SrCr3Bi2P4O19 in P21/m was studied in ML-r2SCAN+U, where its E_form equals -2.47 eV/atom.

amorphous Si93B7 oxide was studied in ML-r2SCAN+rVV10 (remark: a learned potential made the glass), where its formation energy per atom (E_form) equals -2.94 eV/atom.

CuZn (110)/monolayer phosphorene was studied in ML-r2SCAN+rVV10 with HSE06 band edges (remark: this method failed a lab check), where its Ec − EF at the interface equals 0.46 eV.

Within ML-r2SCAN+rVV10, GdZr4S3N3I4 in Pmm2 is found to have a B0 of 35.1 GPa.

the a-Ga2Zr2O7/4H-SiC interface was studied in ML-r2SCAN with hybrid band edges (remark: a learned potential made the glass; this method failed a lab check), where its electron tunneling barrier equals 0.22 eV.

Within ML-r2SCAN, the (001) face of Y2SeO6 in Pmma is found to have a surface energy per unit area of 0.97 J m⁻².

Within ML-r2SCAN, the interface between NbSi2 and N-terminated diamond (001) is found to have a specific interface energy γi of 3.41 J m⁻².

The (0001) face of LaGaGeH in P3m1 was studied in ML-r2SCAN, where its E_vac − EF equals 3.54 eV.

Within ML-r2SCAN+U, the (001) face of Be2FeMnAl2O8 in P21/m is found to have an ionisation energy of 5.93 eV.

Within ML-PBEsol + SOC, Ti11ZnSn3As3 in Cmmm is found to have an electrical resistivity at 300 K of 81 μΩ cm.

The (201) face of Y4SiSe3 in Cmmm was studied in ML-r2SCAN, where its E_vac − EF equals 2.89 eV.

Within ML-r2SCAN, InTaN2 in P63/mmc is found to have a B0 of 204 GPa.